Crystal & Symmetry & Method & Conduction-band effective mass [m_0] \\
\hline
trigonal Cs₅FeMoClO₁₇ & P3̄m1, No. 164 & ML-DFT-r2SCAN & 15 \\